Pm-3m FeRh(100)/I41/amd HfSiO4(101) interface
functional: ML-r2SCAN+rVV10 with HSE06 band edges
remark: this method failed a lab check
electron barrier: 3.30 eV

Sc2O2Se (Fddd)
functional: ML-HSE06 hybrid DFT
estimated band gap: 2.66 eV

ScHo3Li4Te4Se4 (R3, #146)
functional: ML-G0W0 with spin-orbit coupling
remark: 4f levels left out
estimated band gap: 2.48 eV

RuHfSi3 (I4mm, #107)
functional: ML-r2SCAN meta-GGA
resistivity at 300 K: 33.1 μΩ cm

Y3Ge5 in contact with In2AsP(110)
functional: ML-r2SCAN meta-GGA
interface energy: -0.18 J/m²

a-S41Ge32As24Te3
functional: ML-r2SCAN with HSE06's shift
remark: a learned potential made the glass; this method failed a lab check
estimated Tauc gap: 1.23 eV

a-Si0.6As0.3Sb0.1
functional: ML-r2SCAN+rVV10
remark: a learned potential made the glass
Young's modulus: 66 GPa

amorphous Zr60Zn30Ni10 oxide
functional: ML-r2SCAN with HSE06's shift
remark: a learned potential made the glass; this method failed a lab check
estimated Tauc gap: 4.74 eV

Al7InSb8 (Pmn21, #31)
functional: ML-r2SCAN+rVV10
remark: without LO-TO splitting
highest zone-center phonon frequency: 337 cm⁻¹

Pb(001) coating on La2SiO5(−101)
functional: ML-r2SCAN+rVV10
remark: this method failed a lab check
work of separation: 0.45 J/m²

SnBa2GeO6 (P-3m1, #164)
functional: ML-r2SCAN+U
mean electron effective mass: 0.32 electron masses

fcc Ag, dilute solid solution of tellurium
functional: ML-r2SCAN meta-GGA
heat of solution from its element: 0.27 eV

Au2MgF8 (P21/c, #14), fluorine vacancy (V_{F})
functional: ML-DD-RSH-CAM
remark: further charges may be stable
transition level above valence band (0/-1): 6.66 eV

PbCaLi2Br6 (R3, #146)
functional: ML-r2SCAN meta-GGA
formation energy: -1.67 eV per atom

NiSb in contact with AlP(001)
functional: ML-r2SCAN meta-GGA
interface energy: 1.06 J/m²

HfSe2 monolayer/NbSe2 interface
functional: ML-r2SCAN+rVV10 with HSE06 band edges
remark: this method failed a lab check
electron barrier: 0.88 eV

Bi2AgLaS5 (C2/m, #12)
functional: ML-HSE06 hybrid DFT
estimated band gap: 1.54 eV

a-Si0.79Ta0.16Al0.05O1.16N0.6
functional: an ML model of a learned potential
density: 3.55 g/cm³

P21/m MoTe2(001)/P-3m1 Er2O2Se(0001) interface
functional: ML-r2SCAN+rVV10 with HSE06 band edges
remark: this method failed a lab check; 4f levels left out
electron barrier: 2.69 eV

Nb on c-BN(001)
functional: ML-r2SCAN with HSE06 band edges
remark: this method failed a lab check
electron barrier: 3.22 eV

Al4RhDy2Si2 (I4/mmm, #139)
functional: ML-r2SCAN meta-GGA
formation energy: -0.79 eV per atom

Rb2TlNp2O7 (I4/mmm)
functional: ML-r2SCAN meta-GGA
formation energy: -2.62 eV per atom

Hg2TeO3 (P21/c, #14), mercury vacancy (V_{Hg})
functional: ML-HSE06 hybrid DFT
remark: further charges may be stable
transition level above valence band (0/-1): 0.90 eV

LiCaPO4 (P-1), (01-1) surface, from the bulk band edges
functional: ML-HSE06 hybrid DFT
ionization potential: 7.50 eV